Approximate values: calculated results with some random noise added.

In the case of P for Si in the film (site 2, with 4 Co and 2 Si as neighbours) at a contact of amorphous Co0.50Si0.50 on Si, sample 1, the change in electron Schottky barrier height from approximate HSE06 (Ansatz, unrelaxed, k points: 2) is about -0.05 eV.
The table lists the approximate r2SCAN meta-GGA E_b ((C_Si-Ga_Si)⁰ from C_Si⁰ + Ga_Si⁰, > 0 is attractive) for Ga_Si-C_Si in 4H-SiC as 0.02 eV.
With the approximate HSE06 hybrid DFT functional, the band offset shift (In0.5Ga0.5As − InP) for Fe in place of Ga or In at the interface of In0.5Ga0.5As on InP(001) (1.43×10¹⁴ per cm²) works out to about 0.00 eV.
The predicted upper bound to the energy barrier for migration in three dimensions for H_i diffusion in wurtzite BeO (q = +1), using approximate r2SCAN meta-GGA, is 1.0 eV.
If approximate HSE06 hybrid DFT is used for Vac_O-Zn_Cu in cuprite (Cu2O), the resulting E_b (Fermi energy at the conduction band edge, > 0 is attractive) is about 0.8 eV.
